Properties predicted by machine learning for materials that may not exist (not first-principles results).

When In on O-terminated diamond(110) is calculated with ML-DFT-r2SCAN, the areal energy density of the interface is 0.66 J/m^2.
When an Y₅Sn₃/CdSe(10-10) Schottky junction is calculated with ML-DFT-r2SCAN, the areal energy density of the interface is -1.59 J/m^2.
We ran ML-DFT-r2SCAN on an IrSi/AlAs(001) Schottky junction and found that its areal energy density of the interface is 1.36 J/m^2.
When a Lu₅Si₃/AlGaAs₂(001) Schottky junction is calculated with ML-DFT-r2SCAN, the areal energy density of the interface is -0.41 J/m^2.
We ran ML-DFT-r2SCAN on an Y₃Si₅/InAs(001) Schottky junction and found that its areal energy density of the interface is 0.01 J/m^2.
We ran ML-DFT-r2SCAN on a V₃Pd/AlP(110) Schottky junction and found that its areal energy density of the interface is 0.66 J/m^2.
When Ho on α-Ga2O3(11-20) is calculated with ML-DFT-r2SCAN, the areal energy density of the interface is -7.10 J/m^2.
We ran ML-DFT-r2SCAN on Ta2Co on InAlAs2(001) and found that its areal energy density of the interface is 0.80 J/m^2.
We ran ML-DFT-r2SCAN on a Nb₃Ga/Si(111) Schottky junction, with Te segregation and found that its areal energy density of the interface is 0.39 J/m^2.
We ran ML-DFT-r2SCAN on a Mo₂C/ZnSe(001) Schottky junction and found that its areal energy density of the interface is 1.72 J/m^2.
We ran ML-DFT-r2SCAN on a NbIr₃/diamond(110) Schottky junction and found that its areal energy density of the interface is 4.62 J/m^2.
We ran ML-DFT-r2SCAN on a PtGe₂/In₂AsP(110) Schottky junction and found that its areal energy density of the interface is 0.62 J/m^2.
When a WC/CdSe(0001) Schottky junction is calculated with ML-DFT-r2SCAN, the areal energy density of the interface is 1.96 J/m^2.
When a FePt/SiGe(001) Schottky junction is calculated with ML-DFT-r2SCAN, the areal energy density of the interface is 0.17 J/m^2.
We ran ML-DFT-r2SCAN on a Ta₃Sn/ZnSe(110) Schottky junction and found that its areal energy density of the interface is 0.89 J/m^2.
We ran ML-DFT-r2SCAN on WIr on GaN(10-10) and found that its areal energy density of the interface is 2.44 J/m^2.